Formula  Symmetry  System  Functional  Remark  Result
As14HfIr7O52V  #4  -  ML-GW (G0W0 from r²SCAN)  -  predicted bandgap energy 1.97 eV
Ge with an amorphous HgO overlayer  -  -  ML-r²SCAN with hybrid band edges  a learned potential made the glass; this method failed a lab check  conduction-edge offset (barrier for electrons) 0.43 eV
Au2CuLiNi4Pt4  #123  -  ML-r²SCAN  -  ΔEf -0.14 eV atom⁻¹
interface between crystalline AlV and amorphous HfO2  -  -  ML-r²SCAN  a learned potential made the glass  work of separation with slabs frozen at the interface geometry 2.51 J/m^2
Hg0.6875Zn0.3125Te/MgSe0.3125Te0.6875 on CdTe(001)  -  -  ML-HSE06 with spin–orbit coupling  this method failed a lab check  band offset VBM(Hg0.6875Zn0.3125Te) − VBM(MgSe0.3125Te0.6875) 1.02 eV
monolayer GeS on graphite  -  -  ML-r²SCAN+rVV10 with HSE06 band edges  this method failed a lab check  n-type Schottky barrier height 1.55 eV
Ag2BaSSe3Zr  #15  -  ML-r²SCAN+rVV10  without LO-TO splitting  ω_max(Γ) 335 cm-1
ErIr2Pd  #123  (201)-oriented surface  ML-r²SCAN  -  work function Φ 4.06 eV